Learned estimates of DFT results for materials that may not exist (not simulated directly).

cubic AlNbHf2(331) slab (space group Fm-3m) | ML-r2SCAN | E_vac − E_F 3.98 eV
Ti2As (space group I4/mmm), (110) surface | ML-r2SCAN+rVV10 | E_vac − E_F 3.82 eV
orthorhombic SnHg3Li3(131) slab (space group Cmmm) | ML-r2SCAN+rVV10 | E_vac − E_F 3.80 eV
SrPdGa (space group Pnma), (210) surface | ML-r2SCAN | E_vac − E_F 2.95 eV
OTi4Ir5 (space group R-3m), (0001) surface | ML-PBEsol | E_vac − E_F 5.39 eV
Y6RhS5 (space group C2/m), (10-1) surface | ML-r2SCAN | E_vac − E_F 2.76 eV
tetragonal Be2SrGe2(112) slab (space group P4/nmm) | ML-r2SCAN | E_vac − E_F 3.70 eV
trigonal Pt2La3(01-11) slab (space group P-3m1) | ML-r2SCAN | E_vac − E_F 2.71 eV